Machine-learning estimates, not calculations

Q: What does ML-r²SCAN+rVV10 give for monoclinic NbSe3(001)/cubic Ag(111)?
A: The work of separation is 1.01 J/m².

Task: estimate the ML-r²SCAN+rVV10 result for orthorhombic BaPd(010)/hexagonal CdSe(11-20) (remark: this method failed a lab check: work of separation).
Answer: work of separation 1.08 J/m²

Q: What does ML-r²SCAN+rVV10 give for NiAl(110) on BaWO4(001) (scheelite structure) (remark: this method failed a lab check: a work of adhesion's change between two substrates)?
A: The work of separation is 0.58 J/m².

Task: estimate the ML-r²SCAN+rVV10 result for I4/mmm MoSi2(101) on R-3m KErTe2(10-14) (remark: this method failed a lab check: work of separation).
Answer: work of separation 0.96 J/m²

Task: estimate the ML-r²SCAN+rVV10 result for cubic Co(110)/orthorhombic IrSi(010).
Answer: work of separation 3.61 J/m²

Q: What does ML-r²SCAN+rVV10 give for Ca(111) on TiAl-terminated antiperovskite-structured Ti3AlC(111) (remark: this method has passed no lab check, and failed one on pairs that react)?
A: The work of separation is 2.03 J/m².

Task: estimate the ML-r²SCAN+rVV10 result for cubic ZnSe(110)/tetragonal CuGaSe2(101).
Answer: work of separation 0.37 J/m²

Task: estimate the ML-r²SCAN+rVV10 result for hexagonal Cd(0001)/cubic VH2(111).
Answer: work of separation 1.34 J/m²

Task: estimate the ML-r²SCAN+rVV10 result for monoclinic CoGe(110)/cubic TmTl(110).
Answer: work of separation 2.66 J/m²

Q: What does ML-r²SCAN+rVV10 give for cubic YB12(100)/cubic LaBi(100)?
A: The work of separation is 1.56 J/m².

Q: What does ML-r²SCAN+rVV10 give for cubic YSe(100)/cubic HfIr3(100)?
A: The work of separation is 3.57 J/m².

Task: estimate the ML-r²SCAN+rVV10 result for cubic TbHg(100)/hexagonal LaSeF(10-10) (remark: this method failed a lab check: work of separation).
Answer: work of separation 1.59 J/m²

Q: What does ML-r²SCAN+rVV10 give for hexagonal Zn(10-10)/tetragonal CaCrO4(100) (remark: this method failed a lab check: work of separation)?
A: The work of separation is 0.55 J/m².

Q: What does ML-r²SCAN+rVV10 give for cubic Rh(100)/monoclinic Y2GeO5(20-1) (remark: this method failed a lab check: work of separation)?
A: The work of separation is 1.51 J/m².

Task: estimate the ML-r²SCAN+rVV10 result for P42/mnm CoGa3(001) on I-42d CuInTe2(001) (remark: this method failed a lab check: work of separation).
Answer: work of separation 1.99 J/m²

Q: What does ML-r²SCAN+rVV10 give for Pnma Co2Si(100) on Cmcm Al2TiO5(011) (remark: this method failed a lab check: work of separation)?
A: The work of separation is 1.43 J/m².